Estimated by a model fitted to DFT

compound; method; remark; result
SrO(100) on RbHoS₂(101̄4); estimated r2SCAN+rVV10; -; work of separation (WoS) 0.57 J m-2
Y(0001) on top of MgF₂(100); estimated r2SCAN+rVV10; this method failed a lab check: a work of adhesion's change between two substrates; interfacial cleavage energy 0.79 J m-2
Pm-3m NbIr3(111) on Pm-3m MgAg(110); estimated r2SCAN+rVV10; -; work of separation (WoS) 3.37 J m-2
AuSn(101̄0) on IrO₂(101); estimated r2SCAN+rVV10; -; work of separation (WoS) 1.79 J m-2
PdCoO₂(0001) on K₃As(0001); estimated r2SCAN+rVV10; this method failed a lab check: work of separation; work of separation (WoS) 2.21 J m-2
Ir₂P(111) on Mo₃Ga(111); estimated r2SCAN+rVV10; -; work of separation (WoS) 5.12 J m-2
WN(0001) on hexagonal CdS(0001)B; estimated r2SCAN+rVV10; this method failed a lab check: work of separation; work of separation (WoS) 3.15 J m-2
Ti₃Se₄(101̄0) on TiGa₃(112); estimated r2SCAN+rVV10; -; work of separation (WoS) 1.54 J m-2
Fd-3m LaRu2(111) on Fm-3m Rb2Te(111); estimated r2SCAN+rVV10; this method failed a lab check: work of separation; work of separation (WoS) 0.48 J m-2
Pt₂Si(101) on NiSb(101̄0); estimated r2SCAN+rVV10; -; work of separation (WoS) 1.67 J m-2
Ti₃B₄(001) on Pt(110); estimated r2SCAN+rVV10; -; work of separation (WoS) 5.72 J m-2
ZnTe(110) on ErNiSb(110); estimated r2SCAN+rVV10; -; work of separation (WoS) 1.54 J m-2